Machine-learning estimates, not calculations

At the ML-HSE06 level, an interstitial Li atom and the In_i defect side by side in bixbyite In2O3 (remark: shallow levels aren't counted) shows a (+2/0) level measured from the valence band maximum of 2.59 eV. At the ML-estimated HSE06 level, the In_Hf-C_i pair in HfO2 (Pca21) (remark: shallow levels aren't counted) shows a transition level above valence band (0/-1) of 3.39 eV. At the ML-estimated HSE06 level, a N atom at an interstitial site beside B in place of one C atom in 4H-SiC (P63mc) (remark: shallow levels aren't counted) shows a (+2/+1) level measured from the valence band maximum of 0.99 eV. According to ML-HSE06, the V_O defect next to one Te atom in place of a host O atom in InGaZnO4 (P2/m) (an ordered alloy) (remark: shallow levels aren't counted) has a thermodynamic charge transition level (+2/0) from the valence band of 2.53 eV. At the estimated HSE06 level, Ru substituting for Si paired with an extra, interstitial O atom in zinc-blende SiGe (F-43m) (an ordered alloy) (remark: shallow levels aren't counted) shows a ε(+1/0) referenced to the valence band edge of 0.41 eV. According to ML-predicted HSE06, the Na_i-O_i pair in α-quartz SiO2 (P3221) (remark: shallow levels aren't counted) has a +1/0 level relative to the VBM of 2.76 eV. At the ML-predicted HSE06 level, the first-neighbour pair formed by interstitial C and Y occupying one Ga site in α-GaN (remark: shallow levels aren't counted) shows a +2/+1 ionization level above the VBM of 1.18 eV. According to ML-HSE06, Ge on C's site next to a vacancy of C in C (Fd-3m) (remark: shallow levels aren't counted) has a 0/-1 charge-state transition energy above the VBM of 1.85 eV. At the surrogate HSE06 level, Ag substituting for Si next to an Au atom occupying a Si site in silicon (remark: shallow levels aren't counted) shows a 0/-1 level, VBM-referenced of 0.69 eV. According to ML-estimated HSE06, the Ga_Si-Fe_i complex in β-Si3N4 (remark: shallow levels aren't counted) has a position of the +2/+1 level above the VBM of 0.47 eV. At the ML-HSE06 level, the nearest-neighbour configuration of substitutional N on the O site and the Ba-on-Ge substitution in α-quartz GeO2 (remark: shallow levels aren't counted) shows a -1/-2 ionization level above the VBM of 4.08 eV. According to ML-predicted HSE06, the Li_Al-Al_i pair in theta-Al2O3 (remark: shallow levels aren't counted) has a position of the +2/+1 level above the VBM of 0.88 eV. At the ML-HSE06 level, Ca on the Zr sublattice directly beside the Fe_Zr substitutional defect in monoclinic ZrO2 (P21/c) (remark: shallow levels aren't counted) shows a transition level above valence band (+1/0) of 0.72 eV. According to surrogate HSE06, the As_N-As_N pair in wurtzite AlN (P63mc) (remark: shallow levels aren't counted) has a thermodynamic +1/0 level above the valence band of 1.97 eV. At the surrogate HSE06 level, the nearest-neighbour pair of substitutional Cl on the P site and Se at a site normally held by P in zinc-blende InP (F-43m) (remark: shallow levels aren't counted) shows a (+3/+1) level measured from the valence band maximum of 0.8 eV. At the ML-HSE06 level, Se on O's site next to interstitial O in hexagonal La2O3 (remark: shallow levels aren't counted) shows a +2/0 ionization level above the VBM of 2.01 eV. At the ML-HSE06 level, a complex of the Ba_Ga substitutional defect and the Co interstitial at nearest-neighbour separation in beta-Ga2O3 (remark: shallow levels aren't counted) shows a transition level above valence band (+3/+2) of 0.17 eV. At the ML-predicted HSE06 level, Ba on Zr's site next to Ga on Hf's site in HfZrO4 (Pc) (an ordered alloy) (remark: shallow levels aren't counted) shows a position of the -1/-3 level above the VBM of 2.03 eV. At the surrogate HSE06 level, the La_B-Cr_i pair in h-BN (P63/mmc) (remark: shallow levels aren't counted) shows a transition level for +2/+1 relative to the VBM of 1.83 eV. At the ML-HSE06 level, the Cd_Si-Ti_Zr pair in ZrSiO4 (I41/amd) (remark: shallow levels aren't counted) shows a 0/-1 level relative to the VBM of 1.33 eV. At the ML-predicted HSE06 level, an extra, interstitial Co atom beside Hf in place of one Ca atom in fluorite CaF2 (remark: shallow levels aren't counted) shows a location of ε(0/-1) above the valence band edge of 8.46 eV. At the ML-predicted HSE06 level, the 1NN complex of the Te_O substitutional defect with one Cr atom in an interstitial position in fluorite CeO2 (remark: shallow levels aren't counted) shows a ε(0/-1) − E_V of 3.41 eV. According to ML-predicted HSE06, the 1NN complex of the C_Ga substitutional defect with the W-on-Ga substitution in zinc-blende GaAs (remark: shallow levels aren't counted) has a ε(+1/0) referenced to the valence band edge of 0.92 eV. According to estimated HSE06, a complex of a B_Cd substitution and germanium substituting for cadmium in sphalerite-type CdTe (remark: shallow levels aren't counted) has a transition level above valence band (+3/+1) of 0.57 eV. At the ML-predicted HSE06 level, the nearest-neighbour pair of Mg occupying one Mo site and a single C atom replacing S in 2H-MoS2 (P63/mmc) (remark: shallow levels aren't counted) shows a transition level above valence band (0/-1) of 0.67 eV. At the ML-HSE06 level, the K interstitial in the first coordination shell of an interstitial H atom in germanium (remark: shallow levels aren't counted) shows a transition level for +2/0 relative to the VBM of 0.04 eV. According to ML-estimated HSE06, the nearest-neighbour configuration of the O vacancy and In on the Cu sublattice in cuprite Cu2O (remark: shallow levels aren't counted) has a location of ε(+1/0) above the valence band edge of 1.18 eV.